Machine-learning estimates, not calculations

HoHg(100) [Pm-3m]/radium(110) [Im-3m] stack by ML-r2SCAN+rVV10 → ideal work of separation 1.45 J/m^2
scandium monoselenide (100) [Fm-3m]/Ba2OTe(001) [P4/nmm] stack by ML-r2SCAN+rVV10 (remark: this method failed a lab check: work of separation) → ideal work of separation 0.29 J/m^2
TiRe(111) [Pm-3m]/molybdenum disilicide (001) [I4/mmm] stack by ML-r2SCAN+rVV10 → ideal work of separation 5.38 J/m^2
SrNbO3(101) [Pnma]/bismuth oxychloride (001) [P4/nmm] stack by ML-r2SCAN+rVV10 (remark: this method failed a lab check: work of separation) → ideal work of separation 1.2 J/m^2
Ca4As2O(001) [I4/mmm]/silver bromide (100) [Fm-3m] stack by ML-r2SCAN+rVV10 → ideal work of separation 1.04 J/m^2
Pm-3m YPt3(100) on P-4m2 AlGaAs2(001) [zincblende (100)] by ML-r2SCAN+rVV10 (remark: this method failed a lab check: work of separation) → ideal work of separation 2.5 J/m^2
cobalt disilicide (111) [Fm-3m]/samarium oxysulfide (0001) [P-3m1] stack by ML-r2SCAN+rVV10 (remark: this method failed a lab check: work of separation) → ideal work of separation 2.06 J/m^2
I4/mmm NbPd3(001) on Pm-3n Nb3Te(110) by ML-r2SCAN+rVV10 → ideal work of separation 4.73 J/m^2